Estimates, from a fitted model

# ML-estimated band gap [electron-volts]; ML-estimated volume per atom [Å³]
Sm$_{4}$GaSbO$_{9}$ 3.93 14.68
NaZnSb$_{0.9}$As$_{0.1}$ 0.52 24.6
Ba$_{0.94}$Eu$_{0.06}$ReH$_{9}$ (barium europium rhenium hydride) 3.10 10.37
Sr0.02Pb0.98Se 0.26 28.8
Na$_{0.96}$K$_{0.04}$F (sodium potassium fluoride) 10.85 12.79
Li$_{2}$NiTi$_{3}$O$_{8}$ (lithium nickel titanium oxide) 2.64 10.08
Sb$_{0.95}$Bi$_{0.05}$AsO$_{3}$ 3.41 16.02
Rh3AgBi4N12 0.82 13.84
BaYAlO$_{4}$ (barium yttrium aluminum oxide) 6.01 14.45
Zn$_{0.79}$Fe$_{0.21}$S (zinc iron sulfide) 2.60 19.83
HgCr$_{0.6}$Ga$_{1.4}$O$_{4}$ (mercury chromium gallium oxide) 2.53 11.95
Li0.9Mn0.1Ge1.9Ga0.1N3 3.16 11.46
Zn$_{11}$P$_{6}$O$_{26}$ 5.45 12.55
NaAl(BrO$_{3}$)$_{4}$ 5.23 14.85
AgGd(TeO$_{3}$)$_{2}$ 3.30 15.43
Cd0.9Mg0.1Al4Sb4S 1.48 28.0
CsMg$_{3}$Zn$_{4}$As$_{5}$ (cesium magnesium zinc arsenide) 1.14 22.7
Al$_{4}$Si$_{3}$ (aluminum silicide) 0.95 19.13
AgYO$_{2}$ (silver yttrium oxide) 3.69 16.37
Ta$_{2}$PtS$_{7}$ (tantalum platinum sulfide) 0.83 19.54
CsVTe3 0.41 35.7
Dy$_{2}$B$_{2}$Br$_{2}$O$_{5}$ 5.71 16.38
BaYGaO$_{4}$ (barium yttrium gallium oxide) 5.01 14.95
Ag$_{2}$Zn$_{4}$B$_{4}$O$_{11}$ 2.92 11.42
Mg$_{4}$CdAl$_{2}$O$_{8}$ (magnesium cadmium aluminum oxide) 5.37 10.33
SrGaGeF 0.90 19.95
Zn$_{0.8}$Cd$_{0.2}$BiS$_{2}$Br 1.79 24.5
Na₀.₉₅Cs₀.₀₅CeSe₂ (R-3m, rhombohedral) 2.23 28.3
ZnAg$_{2}$GeTe$_{4}$ 0.80 29.6
Os$_{0.4}$Ru$_{0.6}$AsS 1.14 16.11
Cs$_{3}$Bi$_{0.93}$Sb$_{1.07}$Br$_{9}$ (P$\bar{3}$m1) 2.40 38.5
AlN$_{5}$O$_{14}$ 4.50 12.94